BaSr2MnSe4 (space group Cmcm) by ML-r2SCAN+rVV10 -> bulk modulus 42.3 GPa